Predictions of a model fitted to DFT for materials that may not exist

crystal  space group  case  method  remark  result
V$_{2}$Ni$_{3}$S$_{8}$  No. 55  -  ML-r2SCAN  -  Poisson's coefficient ν 0.183
S$_{16}$H$_{12}$B$_{2}$  No. 14  -  ML-r2SCAN+rVV10  -  energy offset of the second conduction band from the first 0.01 eV
Ca$_{2}$Co(BO$_{3}$)$_{2}$  No. 12  point defect $\mathrm{N_{O}}$  ML-r2SCAN with HSE06 band edges  further charges may be stable  (0/-) defect level below the bottom of the conduction band 2.91 eV
LuV$_{6}$P$_{3}$S$_{14}$  No. 83  -  ML-r2SCAN shifted to the HSE06 gap  -  birefringence (λ = 589 nm) 0.32
Ba$_{3}$Ga$_{3}$Sb$_{12}$Pd$_{4}$Pb  No. 164  -  ML-r2SCAN  -  density of states at the Fermi energy 0.287 per eV per atom
BaMn$_{2}$Ti$_{4}$O$_{11}$  No. 15  -  ML-r2SCAN+U  -  net spin moment 0.000 μB/atom
ZnSc$_{2}$Te$_{2}$Se$_{2}$  No. 5  -  ML-r2SCAN+rVV10  -  hole density-of-states effective mass 0.51 m₀
TaRu6As4  P-6m2  -  ML-r2SCAN  -  logarithmic volume derivative of the magnetic moment 4.46
IrTeSe$_{4}$  No. 12  -  ML-r2SCAN+rVV10  -  universal anisotropy index A^U 3.5
Ac(111)/ZrN(100)  -  -  ML-r2SCAN+rVV10  -  ΔΦ (Ac relative to ZrN) 0.97 eV
BaBrF  Pm-3m  -  ML-r2SCAN+rVV10  -  Poisson's coefficient ν 0.278
VGaCO7  P1  -  ML-r2SCAN+U+rVV10  -  splitting between the lowest CB and the next like-spin CB 0.05 eV